Sr2Ag5Pt5 (P6/mmm) by ML-r2SCAN meta-GGA → resistivity at 300 K 12 μΩ cm
La15V6Ge9CN5 (Pmmm) by ML-r2SCAN meta-GGA → bulk modulus 81 GPa
a-Ta0.7Ge0.3O2.35/Si3Ge interface by ML-r2SCAN with hybrid band edges (remark: a learned potential made the glass; this method failed a lab check) → electron barrier 1.0 eV
Sr3LaGa2O8 (Amm2), La/Sr site exchange, charge: 0 by ML-r2SCAN meta-GGA → energy to exchange two nearby atoms -0.2 eV